Learned estimates of DFT results for possibly hypothetical materials

Compound	Symmetry	Theory	Remark	Result
bilayer ScCuP2I6	-	ML-r2SCAN+rVV10	this method failed a lab check	ideal work of separation 0.213 J/m2
(100) Ta3PdZn2 surface	Fmm2	ML-r2SCAN meta-GGA	-	vacuum work function 4.52 eV
Pnma HfSi(210) on F-43m AlSb(100), fit 2	-	ML-r2SCAN+rVV10 with HSE06 band edges	this method failed a lab check	electron Schottky barrier 1.13 eV
Lu2MnO4	Cccm	ML-r2SCAN+U and HSE06	-	static dielectric constant κ 16.0